According to ML-r2SCAN shifted to the HSE06 gap, monoclinic Ca1 O3 Re1 in C2/m, monoclinic has an ideal solar cell efficiency for a 0.5 μm thick absorber with direct absorption only of 14.2 %.
According to ML-r2SCAN shifted to the HSE06 gap, Y3GaO6 in Cmmm has an ideal solar cell efficiency for a 0.5 μm thick absorber with direct absorption only of 0.0 %.
According to ML-r2SCAN+U shifted to the HSE06 gap, Sr2Mg2O5 in Ima2 has an ideal solar cell efficiency for a 0.5 μm thick absorber with direct absorption only of 0.1 %.
According to ML-r2SCAN+rVV10 shifted to the HSE06 gap, BSe in R-3m has an ideal solar cell efficiency for a 0.5 μm thick absorber with direct absorption only of 0.0 %.
At the ML-r2SCAN+U shifted to the HSE06 gap level, orthorhombic As1 Ni1 O5 V1 in Pnma, orthorhombic shows an ideal solar cell efficiency for a 0.5 μm thick absorber with direct absorption only of 1.9 %.
According to ML-r2SCAN+U shifted to the HSE06 gap, SrCoNpO5 in C2/c has an ideal solar cell efficiency for a 0.5 μm thick absorber with direct absorption only of 4.7 %.
At the ML-r2SCAN shifted to the HSE06 gap level, monoclinic Ca1 Ce1 S7 Sc2 Tl3 in Cc, monoclinic shows an ideal solar cell efficiency for a 0.5 μm thick absorber with direct absorption only of 6.7 %.
At the ML-r2SCAN+rVV10 shifted to the HSE06 gap level, monoclinic Cs1 H1 S3 Sb1 in Cm, monoclinic shows an ideal solar cell efficiency for a 0.5 μm thick absorber with direct absorption only of 5.7 %.
At the ML-r2SCAN+rVV10 shifted to the HSE06 gap level, trigonal Br4 H2 N6 O2 in P-3m1, trigonal shows an ideal solar cell efficiency for a 0.5 μm thick absorber with direct absorption only of 2.1 %.
According to ML-r2SCAN+U shifted to the HSE06 gap, orthorhombic Ca1 Co1 O8 Sr3 Ta1 in Cmmm, orthorhombic has an ideal solar cell efficiency for a 0.5 μm thick absorber with direct absorption only of 0.0 %.
At the ML-r2SCAN+rVV10 shifted to the HSE06 gap level, orthorhombic Al1 Cl2 F1 in Immm, orthorhombic shows an ideal solar cell efficiency for a 0.5 μm thick absorber with direct absorption only of 0.0 %.
According to ML-r2SCAN shifted to the HSE06 gap with spin–orbit coupling, trigonal Br6 Cd1 Ir1 Tl1 in P312, trigonal has an ideal solar cell efficiency for a 0.5 μm thick absorber with direct absorption only of 6.1 %.
According to ML-r2SCAN+rVV10 shifted to the HSE06 gap, orthorhombic Bi1 K1 Mn1 Te3 in Cmcm, orthorhombic has an ideal solar cell efficiency for a 0.5 μm thick absorber with direct absorption only of 24.2 %.
According to ML-r2SCAN shifted to the HSE06 gap, trigonal Cl6 Na1 Pu1 Rb1 in P-31c, trigonal has an ideal solar cell efficiency for a 0.5 μm thick absorber with direct absorption only of 2.7 %.
At the ML-r2SCAN+rVV10 shifted to the HSE06 gap level, monoclinic Cl6 I2 Pu1 in C2/c, monoclinic shows an ideal solar cell efficiency for a 0.5 μm thick absorber with direct absorption only of 24.8 %.
At the ML-r2SCAN+U shifted to the HSE06 gap level, tetragonal Co1 Fe1 Ga1 O4 in P4122, tetragonal shows an ideal solar cell efficiency for a 0.5 μm thick absorber with direct absorption only of 2.4 %.